Surrogate-model predictions

Formula  Method  Work of separation [J/m2]
L12 NbRh3(110) grown on C15 NdPt2(110)  surrogate r2SCAN+rVV10  4.4
orthorhombic TlF(001) grown on cubic Rb2O(111)  surrogate r2SCAN+rVV10  0.5